Compound	Theory	Remark	CBO (second layer relative to the first layer) [eV]
interface of AlxGa1−xP (x = 0.5625) with GaAs1−xPx (x = 0.25) on AlAs0.0625P0.9375(001)	ML-HSE06 with spin–orbit coupling	this method failed a lab check	0.36